Surrogate-model predictions

rhombohedral BaSiF6(11-20) covered by cubic BaSe(100) by ML-predicted r2SCAN+rVV10 => interfacial work of separation 0.31 J m-2
P6/mmm FeSn(0001) on Fdd2 Ag2O3(010) by ML-predicted r2SCAN+rVV10 (remark: this method failed a lab check: work of separation) => interfacial work of separation 6.49 J m-2
hexagonal Pt2Ge(10-10) covered by tetragonal Zr2Si(101) by ML-predicted r2SCAN+rVV10 => interfacial work of separation 4.36 J m-2
Fm-3m Al(100) on Fm-3m PbF2(111) by ML-predicted r2SCAN+rVV10 (remark: this method failed a lab check: work of separation) => interfacial work of separation 0.82 J m-2
Fm-3m ThP(100) on P42/nmc Zn3P2(001) by ML-predicted r2SCAN+rVV10 (remark: this method failed a lab check: work of separation) => interfacial work of separation 1.01 J m-2
Fm-3m Pd(110) on Pmn21 Cu2ZnSiS4(010) by ML-predicted r2SCAN+rVV10 (remark: this method failed a lab check: work of separation) => interfacial work of separation 1.6 J m-2
cubic ZnS(110) covered by α-SnWO4(010) by ML-predicted r2SCAN+rVV10 => interfacial work of separation 0.39 J m-2
lithiophosphate-type Li3PO4(110)/Zr(0001) interface by ML-predicted r2SCAN+rVV10 (remark: this method failed a lab check: a work of adhesion's change between two substrates) => interfacial work of separation 0.92 J m-2
Pd(111) on GeO2(110) (rutile structure) by ML-predicted r2SCAN+rVV10 (remark: this method failed a lab check: a work of adhesion's change between two substrates) => interfacial work of separation 1.09 J m-2
hexagonal Zn(10-10) covered by hexagonal LaCu2(10-10) by ML-predicted r2SCAN+rVV10 => interfacial work of separation 2.25 J m-2
hcp Lu(0001) covered by tetragonal Ta2Si(112) by ML-predicted r2SCAN+rVV10 => interfacial work of separation 3.7 J m-2
CoAl(110) on YAlO3(001) (orthorhombic perovskite structure) by ML-predicted r2SCAN+rVV10 (remark: this method failed a lab check: a work of adhesion's change between two substrates) => interfacial work of separation 1.51 J m-2